Compound & Symmetry & Theory & Predicted VBM–CBM gap [eV] \\
\hline
tetragonal As$_2$F$_{12}$K & P-4m2 & ML-HSE06+D3 & 4.70 \\
monoclinic As$_2$Ni$_8$S & C2/m & ML-HSE & 0.00 \\